Surrogate-model predictions

orthorhombic Ca₂Ge(001) covered by TaN(101̄0) [P6̄m2] was studied in estimated r2SCAN+rVV10 (remark: this method failed a lab check: work of separation), where its interface separation energy equals 1.37 J/m².
Within estimated r2SCAN+rVV10, orthorhombic Sc₂Te₃(001) covered by pyrite-type PdAs₂(100) (remark: this method failed a lab check: work of separation) is found to have an interface separation energy of 0.78 J/m².
hexagonal Nb₅N₆(0001) covered by cubic HfRu(111) was studied in estimated r2SCAN+rVV10, where its interface separation energy equals 3.55 J/m².
Within estimated r2SCAN+rVV10, fcc Pb(110) covered by rhombohedral MoB₂(101̄1) is found to have an interface separation energy of 2.22 J/m².
trigonal BaMg₂Sb₂(0001) covered by hexagonal MoN(101̄0) was studied in estimated r2SCAN+rVV10 (remark: this method failed a lab check: work of separation), where its interface separation energy equals 1.29 J/m².
cubic MgPd(110) covered by orthorhombic PtSi(101) was studied in estimated r2SCAN+rVV10, where its interface separation energy equals 2.58 J/m².
Within estimated r2SCAN+rVV10, cubic TaIr₃(111) covered by orthorhombic Co₂Si(001) is found to have an interface separation energy of 4.65 J/m².
orthorhombic PtSi(101) covered by tetragonal FePt(001) was studied in estimated r2SCAN+rVV10, where its interface separation energy equals 3.73 J/m².
Within estimated r2SCAN+rVV10, η′-Cu₆Sn₅(001) covered by cubic ZrN(100) is found to have an interface separation energy of 1.74 J/m².
orthorhombic SrHfO₃(010) covered by tetragonal LaOF(001) was studied in estimated r2SCAN+rVV10, where its interface separation energy equals 1.98 J/m².
Within estimated r2SCAN+rVV10, SiC(100) [F4̄3m] covered by hexagonal AuSn(0001) (remark: this method failed a lab check: work of separation) is found to have an interface separation energy of 3.64 J/m².
Within estimated r2SCAN+rVV10, cubic Nb₃Ge(100) covered by NaCl-type NdTe(100) is found to have an interface separation energy of 1.89 J/m².
Within estimated r2SCAN+rVV10, tetragonal HgCdTe₂(100) [zincblende (110)] covered by α-W(110) (remark: this method failed a lab check: work of separation) is found to have an interface separation energy of 2.13 J/m².
tetragonal CoPt(001) covered by cubic ZrC(100) was studied in estimated r2SCAN+rVV10, where its interface separation energy equals 3.23 J/m².
Within estimated r2SCAN+rVV10, skutterudite IrSb₃(110) covered by cubic Cu₃NbS₄(110) is found to have an interface separation energy of 1.15 J/m².
Cmc21 MoP2(010) on P63/mmc Tm(0001) was studied in estimated r2SCAN+rVV10, where its interface separation energy equals 3.49 J/m².